Approximate values from a learned model:

crystal, symmetry, theory, result
Ag (001) deposited on SiC (11−20) (4H type), -, ML-r2SCAN+rVV10 with HSE06 band edges, electron barrier height 1.52 eV
BaZn5, Pnma, ML-r²SCAN, predicted VBM–CBM gap 0.00 eV